To the reader: each result here is what a machine-learned model estimates the named functional would give, not a calculation or measurement. Some random noise has been added.

According to ML-predicted DFT-r2SCAN, the interfacial dopant segregation energy for substitutional S in the interfacial region of ZrVSi/silicon(100) (remark: an idealized interface) equals -3.5 eV.
For Bi occupying one Si site at the interface that SiGe(100) forms with dizirconium silicide (relaxed from COD 2310931) (remark: an idealized interface), the interface segregation energy (lowest-energy interface site minus semiconductor bulk site) expected from ML-predicted DFT-r2SCAN is about -0.9 eV.
With ML-predicted DFT-r2SCAN, the interface segregation energy for the ditantalum silicide (CuAl2 type)/silicon(100) interface with substitutional In (remark: an idealized interface) is about -1.48 eV.
The ML-predicted DFT-r2SCAN prediction for the best-site segregation energy of the Mo$_{3}$Ga/silicon(100) heterointerface hosting one Pt atom in an interstitial position (remark: an idealized interface) is -2.5 eV.
For the B interstitial in the interfacial region of Si$_{0.7}$Ge$_{0.3}$O$_{2}$/silicon(100) (remark: an idealized interface; a learned potential made the glass), the solute segregation energy (energy with the dopant at its preferred interface site less that with it in the semiconductor) at the ML-predicted DFT-r2SCAN level of theory is -3.65 eV.
This section concerns a single Se atom replacing Si at the interface of NbPt$_{2}$ on silicon(111) (remark: an idealized interface), whose best-site segregation energy in ML-predicted DFT-r2SCAN is -1.58 eV.
Next is Al substituting for Ge at the lithium/germanium(110) interface (remark: an idealized interface), where ML-predicted DFT-r2SCAN puts the dopant segregation energy (best interface site relative to the semiconductor interior, negative if the interface is preferred) at -0.8 eV.
Next is Bi substituting for Ge in the interfacial region of iron germanide/germanium(100) (remark: an idealized interface), where ML-predicted DFT-r2SCAN puts the best-site segregation energy (interface minus semiconductor interior) at -1.78 eV.
The ML-predicted DFT-r2SCAN prediction for the segregation energy (dopant energy at the best interface site minus that inside the semiconductor) of Cu at an interstitial site at the plane of contact between titanium monoselenide and silicon(100) (remark: an idealized interface) is about -0.8 eV.
Result for the Fe_i defect sitting between the dihafnium silicide film and the SiGe(100) surface (remark: an idealized interface), ML-predicted DFT-r2SCAN level, segregation energy (dopant energy at the best interface site minus that inside the semiconductor): about -2.30 eV.
What does ML-predicted DFT-r2SCAN give for the dopant segregation energy (best interface site relative to the semiconductor interior, negative if the interface is preferred) of the Ga$_{0.7}$La$_{0.3}$O$_{1.5}$/silicon(100) interface with an extra W atom between lattice sites (remark: an idealized interface; a learned potential made the glass)? about 0.0 eV.
We consider the Pd interstitial at an interface site in the palladium (fcc)/silicon(110) stack (remark: an idealized interface), for which the ML-predicted DFT-r2SCAN best-site segregation energy (interface minus semiconductor interior) is -1.9 eV.
Our ML-predicted DFT-r2SCAN estimate of the dopant segregation energy (positive if the dopant prefers the semiconductor interior to every interface site) for a single In atom replacing Si placed at the hafnium nitride (rock salt)-on-silicon(110) interface (remark: an idealized interface) is about -1.4 eV.
The ML-predicted DFT-r2SCAN prediction for the dopant segregation energy (best interface site relative to the semiconductor interior, negative if the interface is preferred) of an interstitial Ru atom at the buried interface of gold (fcc)-covered silicon(110) (remark: an idealized interface) is -1.2 eV.
